Estimated by a model fitted to DFT

Fm-3m Pb(111) on Pnma SrRuO3(010)
functional: surrogate r2SCAN+rVV10
interface separation energy: 1.55 J m⁻²

I4/mmm Pt2Si (101) deposited on C2/c Cu6Sn5 (100)
functional: surrogate r2SCAN+rVV10
interface separation energy: 2.1 J m⁻²

Im-3m Na (110) deposited on Fm-3m ThSe (100)
functional: surrogate r2SCAN+rVV10
interface separation energy: 0.43 J m⁻²

C2/m Sr2Ru3O10(10-1) on F-43m GaP(110)
functional: surrogate r2SCAN+rVV10
remark: this method failed a lab check: work of separation
interface separation energy: 1.97 J m⁻²